{"formula": "cubic Ge(110) covered by orthorhombic CaTiO3(001), fit 3", "xc": "ML-r2SCAN+rVV10 with HSE06 band edges", "barrier height for electrons going from Ge to CaTiO3 [eV]": -0.74}
{"formula": "orthorhombic AlInN2(010) [wurtzite (10-10)] covered by cubic AgI(110)", "xc": "ML-r2SCAN+rVV10 with HSE06 band edges", "barrier height for electrons going from AlInN2 to AgI [eV]": 0.27}
{"formula": "R-3c Al2O3(01-12) on I-42d CuGaS2(110), fit 2", "xc": "ML-r2SCAN+rVV10 with HSE06 band edges", "barrier height for electrons going from CuGaS2 to Al2O3 [eV]": 2.78}
{"formula": "cubic LaAlO3(100) covered by cubic BaF2(111), fit 2", "xc": "ML-r2SCAN+rVV10 with HSE06 band edges", "barrier height for electrons going from LaAlO3 to BaF2 [eV]": 0.83}
{"formula": "orthorhombic BiGaO3(100) covered by trigonal SrMg2Sb2(0001), fit 3", "xc": "ML-r2SCAN+rVV10 with HSE06 band edges", "barrier height for electrons going from BiGaO3 to SrMg2Sb2 [eV]": 0.87}
{"formula": "tetragonal CuInSe2(110) covered by rhombohedral Al2O3(0001)", "xc": "ML-r2SCAN+rVV10 with HSE06 band edges", "barrier height for electrons going from CuInSe2 to Al2O3 [eV]": 4.54}
{"formula": "rhombohedral Sr2NBr(10-14) covered by cubic ZnTe(110)", "xc": "ML-r2SCAN+rVV10 with HSE06 band edges", "barrier height for electrons going from Sr2NBr to ZnTe [eV]": -0.76}
{"formula": "orthorhombic Te2SO7(010) covered by tetragonal LuPO4(110), fit 3", "xc": "ML-r2SCAN+rVV10 with HSE06 band edges", "barrier height for electrons going from Te2SO7 to LuPO4 [eV]": 4.40}